* Be1 C1 Mg1 (R3m, #160), Al_{C} defect: ML-HSE06 (remark: further charges may be stable) transition level above valence band (0/-1) 1.00 eV
* In9 Ir2 La1 (I41/amd, #141): ML-r2SCAN bulk modulus 82 GPa
* germania (Pnma, #62), (001) surface: ML-r2SCAN+rVV10 surface energy 0.88 J/m²
* amorphous La2O3-Al2O3 (26 mol% Al2O3, balance La2O3): ML-r2SCAN (remark: a learned potential made the glass) static dielectric constant 22.2
* amorphous HfO2-Y2O3-GeO2 (molar ratio 45.9:17.6:36.5): ML-r2SCAN with HSE06's shift (remark: a learned potential made the glass; this method failed a lab check) predicted Tauc gap 5.25 eV
* bilayer of PuTe3: ML-r2SCAN+rVV10 (remark: this method failed a lab check) work of separation 0.373 J/m²
* Sr(SCN)2·4H2O (P3221, #154): ML-r2SCAN+rVV10 hole mass 4.9 m_e
* P21/m MoTe2(001) on P41212 TeO2(100): ML-r2SCAN+rVV10 with HSE06 band edges (remark: this method failed a lab check) electron barrier 2.45 eV
* Al4 Ga3 Se8 Tl1 (P1, #1): ML-r2SCAN+rVV10 bulk modulus 39.4 GPa
* Ca3 Ga4 Zn2 (C2/m, #12): ML-r2SCAN energy of formation -0.51 eV per atom
* amorphous Sr35W30Se23Pb12: ML-r2SCAN with HSE06's shift (remark: a learned potential made the glass; this method failed a lab check) predicted Tauc gap 1.92 eV
* Al3 Ca1 Ge5 Rb1 Se16 (P-1, #2): ML-r2SCAN+rVV10 energy of formation -0.74 eV per atom
* Ag45 As2 Bi30 (P-1, #2): ML-r2SCAN+rVV10 energy of formation 0.09 eV per atom
* Na2MgW2O8 (P-1): ML-r2SCAN mean electron mass 6.8 electron masses
* crystalline HfPdC2 electrode on a-HfO2: ML-r2SCAN (remark: a learned potential made the glass; this method failed a lab check) effective work function 4.31 eV
* ordered Ge1.5Sn0.5Pd (Fddd, #70), (011) surface: ML-r2SCAN work function 4.50 eV
* Fe1 Rh2 Ru3 Sn2 (Fm-3m, #225): ML-r2SCAN plasma frequency 3.73 eV
* Ga1 In1 Rb2 Te4 (I-4, #82), Mg_{Ga} defect, in the growth that favours it most: ML-r2SCAN+rVV10 with HSE06 band edges (remark: further charges may be stable) formation energy with Fermi level in mid gap 0.18 eV
* Al4 I16 In3 Tl1 (P2, #3): ML-r2SCAN predicted band gap 3.11 eV
* β-tungsten, dilute-limit Cu incorporation: ML-r2SCAN heat of solution from its element 1.23 eV
* orthorhombic BaAu2P4(001) on orthorhombic antiperovskite Sr3SiO(001), fit 2: ML-r2SCAN+rVV10 (remark: this method failed a lab check) work of separation 1.60 J/m²
* Cu3 Mo1 O3 (P21/m, #11): ML-r2SCAN bulk modulus 118 GPa
* Ba6PdAg (R-3), (10-14) surface: ML-r2SCAN surface energy 0.35 J/m²
* ZnSeTe (Te fraction 0.4375)/InAlSb (In fraction 0.5625) heterostructure (substrate: GaSb(001)): ML-HSE06+SOC (remark: this method failed a lab check) electron barrier from the first layer into the second 0.31 eV
* cubic Li2Te(110) on top of tetragonal AgAlSe2(110): ML-r2SCAN+rVV10 with HSE06 band edges valence offset (film less substrate) 0.20 eV
* Mg3Ir4Al (Im-3m), (111) surface: an ML model of the study of adsorption in HSE06 (starting from r2SCAN's structures) adsorption energy of OH by HSE06 -0.72 eV
* K2 O6 Pb1 Te1 (R3, #146): ML-r2SCAN bulk modulus 62 GPa
* PbHfO3/Ba0.5Ca0.5Sn0.75Ti0.25O3 heterostructure (substrate: LaScO3(001)): an ML model of a dielectric-dependent hybrid+SOC (remark: this method failed a lab check) electron barrier from the first layer into the second 0.11 eV
* amorphous SiO2/HfO2 with an oxide layer of 50% Dy and 50% Ta: ML-r2SCAN (remark: a learned potential made the glass; this method failed a lab check; the HfO2 is largely crystalline) threshold shift -0.175 V
* PbFCl-type CaHBr(001) on top of cubic AlAs(110): ML-r2SCAN+rVV10 with HSE06 band edges valence offset (film less substrate) -1.70 eV
* Ga1 In1 Li2 S4 (I-4, #82), (120) surface: ML-r2SCAN surface energy 0.63 J/m²
* ordered Mg0.5Cd0.5S (R3m, #160): ML-r2SCAN hole mass 1.15 m_e